Estimated by a model fitted to DFT

With ML-HSE06, we obtain for Se at a N site beside Mg in place of one Si atom in β-Si3N4 (remark: shallow levels aren't counted) a +2/+1 ionization level above the VBM of 0 eV.

With surrogate HSE06, we obtain for the Te_O-Ti_i pair in anatase TiO2 (I41/amd) (remark: shallow levels aren't counted) a +6/+4 thermodynamic level (from VBM) of 1.64 eV.